| formula | symmetry | functional | Debye-averaged speed of sound [km s⁻¹] |
|---|---|---|---|
| tetragonal Mg2LaNb2O7 | I4/mmm | ML-r²SCAN | 4.50 |
| cubic Sr2Ho3Ti6Sn | Fm-3m | ML-r²SCAN | 2.43 |
| orthorhombic La3In3Zn | Immm | ML-r²SCAN | 2.34 |
| tetragonal Zr5Zn3 | P4/mmm | ML-r²SCAN | 2.85 |
| ErTi4V2S11 | P63/mmc | ML-r²SCAN | 3.76 |
| tetragonal Sc2Ga | I4/mcm | ML-r²SCAN | 3.31 |
| Sm2Pd3PtFe2 | P3m1 | ML-r²SCAN | 2.24 |
| tetragonal SrMg2Rh2 | I4/mmm | ML-r²SCAN | 2.58 |
| ZnGa4Bi8 | F-43m | ML-r²SCAN | 1.212 |
| Nb3Mo(PO4)6 | R3 | ML-r²SCAN+U | 3.90 |
| tetragonal ordered BaSr2As1.5P0.5Pd3Au | P-4m2 | ML-r²SCAN | 2.12 |
| triclinic BaSb2F12 | P-1 | ML-r²SCAN+rVV10 | 2.11 |